Calculated results with some random noise added

wurtzite BeO, Ti interstitial migration, charge state +2, unpaired electrons: 2 / approximate r²SCAN / migration energy barrier E_m parallel to the (0 0 1) plane 1.17 eV
beta-Ga2O3, Ga-site In adjacent to O-site N / approximate HSE / association energy (E_F at the CBM, > 0 is attractive) 0 eV
antiferrodistortive SrTiO3, Sr-site La adjacent to Sr-site La / approximate HSE (remark: sensitive to the host's soft mode; the perfect host can distort, which the reference lacks) / association energy (neutral pair from neutral constituents, > 0 is attractive) -0.59 eV
zinc blende AlAs, As-site Te adjacent to the As vacancy / approximate HSE (remark: Te_As–v_As can rearrange into a lower defect) / association energy (neutral pair from neutral constituents, > 0 is attractive) 1.04 eV
monoclinic HfO2, Hf vacancy adjacent to the O vacancy / approximate HSE (remark: v_Hf–v_O(-4) may not be converged) / (-3/-4) thermodynamic transition level above the valence band edge 5.72 eV
orthorhombic NiSi, diffusion of Si-site As via Si vacancies / approximate r²SCAN / E_m along [0 1 0] 1.6 eV
monoclinic ZrO2 (P21/c), Ti on Zr's site next to a vacancy of Zr / approximate HSE (remark: Ti_Zr–v_Zr can rearrange into a lower defect; v_Zr can rearrange into a lower defect) / association energy ((Ti(Zr)–V(Zr)) (q = -4) formed from Ti(Zr) (q = 0) + V(Zr) (q = -4), > 0 is attractive) 0.5 eV
cubic Sc2O3, Sc-site Mg adjacent to Sc-site Mg / approximate HSE / association energy (E_F at the CBM, > 0 is attractive) -0.11 eV